Estimated by a model fitted to DFT

the cubic MgPd(111)/orthorhombic Ti3B4(001) interface was studied in ML-r²SCAN+rVV10, where its work of separation equals 3.04 J/m². the tetragonal Co2B(101)/orthorhombic Cu3Ge(001) interface was studied in ML-r²SCAN+rVV10, where its work of separation equals 3.16 J/m². Within ML-r²SCAN+rVV10, the rhombohedral LiNbO3(11-20)/monoclinic Zn2V2O7(111) interface is found to have a work of separation of 1.63 J/m². Within ML-r²SCAN+rVV10, Ce(001) on top of TaC(110) (remark: this method has passed no lab check, and failed one on pairs that react) is found to have a work of separation of 4.5 J/m². Within ML-r²SCAN+rVV10, the face-centered cubic Pt(100)/rhombohedral BaSiF6(10-10) interface (remark: this method failed a lab check: work of separation) is found to have a work of separation of 0.3 J/m². P63/mmc V2AlC(0001) on P6/mmm YCu5(0001) was studied in ML-r²SCAN+rVV10, where its work of separation equals 4.55 J/m². the cubic Ir(111)/cubic ScB12(100) interface was studied in ML-r²SCAN+rVV10, where its work of separation equals 4.75 J/m². the tetragonal RbN3(001)/tetragonal BaTiO3(100) interface was studied in ML-r²SCAN+rVV10, where its work of separation equals 0.62 J/m². Within ML-r²SCAN+rVV10, R-3 ZnGeO3(0001) on R-3c IrF3(0001) is found to have a work of separation of 2.15 J/m². the hexagonal TaB2(0001)/hexagonal LiO(10-12) interface was studied in ML-r²SCAN+rVV10 (remark: this method failed a lab check: work of separation), where its work of separation equals 7.28 J/m². Within ML-r²SCAN+rVV10, the tetragonal Ta2Si(101)/orthorhombic Zr3AlN(001) interface is found to have a work of separation of 3.32 J/m². Within ML-r²SCAN+rVV10, Cmcm Pd3S(001) on I4/mmm HfH2(101) is found to have a work of separation of 2.59 J/m². Within ML-r²SCAN+rVV10, P43212 Y2Ge2O7(001) on I4/mmm Ba2HfS4(001) is found to have a work of separation of 0.87 J/m². Within ML-r²SCAN+rVV10, Fdd2 Ag2O3(010) on R-3c Ga2O3(01-12) is found to have a work of separation of 1.77 J/m². Within ML-r²SCAN+rVV10, the cubic Co2MnSi(211)/cubic YZn(100) interface is found to have a work of separation of 3.3 J/m². the tetragonal SrNb4O6(001)/tetragonal Ti2N(210) interface was studied in ML-r²SCAN+rVV10, where its work of separation equals 2.23 J/m². Within ML-r²SCAN+rVV10, the hexagonal Zr(10-10)/tetragonal Ta3B2(100) interface is found to have a work of separation of 4.75 J/m². the CsCl-type TiRe(110)/NaCl-type NaI(100) interface was studied in ML-r²SCAN+rVV10 (remark: this method failed a lab check: work of separation), where its work of separation equals 0.76 J/m². Within ML-r²SCAN+rVV10, the β-Co(111)/triclinic Te3SeO8(001) interface (remark: this method failed a lab check: work of separation) is found to have a work of separation of 1.53 J/m². Fm-3m PaAs(100) on F-43m SiC(110) was studied in ML-r²SCAN+rVV10 (remark: this method failed a lab check: work of separation), where its work of separation equals 1.98 J/m². the tetragonal AcOCl(001)/orthorhombic CaCl2(100) interface was studied in ML-r²SCAN+rVV10, where its work of separation equals 0.51 J/m². Within ML-r²SCAN+rVV10, the rhombohedral Al2O3(01-12)/orthorhombic Ge2ON2(010) interface is found to have a work of separation of 2.17 J/m². the 3C-Ag(111)/tetragonal ZrAl3(101) interface was studied in ML-r²SCAN+rVV10, where its work of separation equals 2.28 J/m². the hexagonal Nb2GaC(0001)/pyrite-type PdAs2(111) interface was studied in ML-r²SCAN+rVV10, where its work of separation equals 3.85 J/m².